Estimated by a model fitted to DFT

Compound & Symmetry & System & Method & Migration barrier [eV] \\
\hline
hafnium dioxide & Pca2$_1$ & Cr$_\text{i}$ diffusion, polar orthorhombic, 1+ charge state & estimated HSE06 hybrid DFT & 2.71 \\